Estimated by a model fitted to DFT

Q: What does ML-predicted r²SCAN+rVV10 give for P63/mmc NiAs(10-11) on P-3m1 ZrTe2(0001)?
A: The ideal work of separation (W_sep) is 0.91 J/m^2.

Task: estimate the ML-predicted r²SCAN+rVV10 result for I4/mcm Hf2Si(101) on Fm-3m NaF(100) (remark: this method failed a lab check: work of separation).
Answer: ideal work of separation (W_sep) 0.86 J/m^2

Task: estimate the ML-predicted r²SCAN+rVV10 result for the PdTe (10-10)/hexagonal YSi2 (11-20) interface.
Answer: ideal work of separation (W_sep) 0.76 J/m^2

Q: What does ML-predicted r²SCAN+rVV10 give for the ScAuSn (110)/CuCl (110) interface?
A: The ideal work of separation (W_sep) is 1.22 J/m^2.

Q: What does ML-predicted r²SCAN+rVV10 give for the Ti2GaC (0001)/MoSi2 (001) interface?
A: The ideal work of separation (W_sep) is 4.65 J/m^2.

Q: What does ML-predicted r²SCAN+rVV10 give for the TiH2 (101)/AgCd2GaS4 (110) interface (remark: this method failed a lab check: work of separation)?
A: The ideal work of separation (W_sep) is 0.74 J/m^2.

Task: estimate the ML-predicted r²SCAN+rVV10 result for the CuS (0001)/CuAlS2 (110) interface (remark: this method failed a lab check: work of separation).
Answer: ideal work of separation (W_sep) 0.84 J/m^2

Task: estimate the ML-predicted r²SCAN+rVV10 result for the CuAl2 (101)/Pt (111) interface.
Answer: ideal work of separation (W_sep) 4.46 J/m^2

Q: What does ML-predicted r²SCAN+rVV10 give for the Cd2GeAs4 (100)/Sb2Te3 (0001) interface?
A: The ideal work of separation (W_sep) is 0.39 J/m^2.

Q: What does ML-predicted r²SCAN+rVV10 give for the BaHI (001)/RbCl (100) interface?
A: The ideal work of separation (W_sep) is 0.2 J/m^2.

Q: What does ML-predicted r²SCAN+rVV10 give for I4/mcm CuAl2(211) on P42/mnm MnF2(100) (remark: this method failed a lab check: work of separation)?
A: The ideal work of separation (W_sep) is 1.01 J/m^2.

Task: estimate the ML-predicted r²SCAN+rVV10 result for the Ta2AlC (0001)/Mo2C (010) interface.
Answer: ideal work of separation (W_sep) 5.39 J/m^2

Q: What does ML-predicted r²SCAN+rVV10 give for the Ni2Ge (001)/Sb2Te3 (0001) interface (remark: this method failed a lab check: work of separation)?
A: The ideal work of separation (W_sep) is 1.48 J/m^2.

Q: What does ML-predicted r²SCAN+rVV10 give for the A15 W (110)/SrCl2 (110) interface (remark: this method failed a lab check: work of separation)?
A: The ideal work of separation (W_sep) is 1.23 J/m^2.

Q: What does ML-predicted r²SCAN+rVV10 give for the V3Sb (110)/PbBr2 (100) interface (remark: this method failed a lab check: work of separation)?
A: The ideal work of separation (W_sep) is 1.8 J/m^2.

Q: What does ML-predicted r²SCAN+rVV10 give for the Cr5B3 (112)/Pd3S (110) interface?
A: The ideal work of separation (W_sep) is 3.99 J/m^2.